Estimates only: a machine-learned model predicted what each named method would give, and no value below is a calculation or measurement. Some random noise has been added.

The ML-predicted HSE06 binding energy (separated minus paired, all defects neutral) for an interstitial Ru atom and the Au_i defect on neighbouring sites in SiGe, ordered as zinc blende (the real alloy is random) is 0.3 eV.
For Si (Fd-3m) containing the vanadium interstitial attached to a cluster of two Mg substituted next to a vacancy (remark: all defects neutral), we find the ML-predicted HSE06 stepwise interstitial binding energy to be about 2.1 eV.
If ML-predicted HSE06 is used for a complex of one vacancy and four Zn on adjoining lattice sites in Si, the resulting vacancy-dopant cluster binding energy (amount by which the neutral cluster lies below all its isolated neutral parts) is 7.2 eV.
This section concerns substitutional vanadium on the Si site in the first coordination shell of Ta at a site normally held by Si in silicon, whose defect-pair binding energy (all species neutral, positive for attraction) in ML-predicted HSE06 is 2.26 eV.
Q: What is the ML-predicted HSE06 defect-pair binding energy for a complex of substitutional Nb on the Ge site and interstitial Zr at nearest-neighbour separation in SiGe, ordered as zinc blende (the real alloy is random) (remark: all defects neutral)? A: about 1.62 eV.
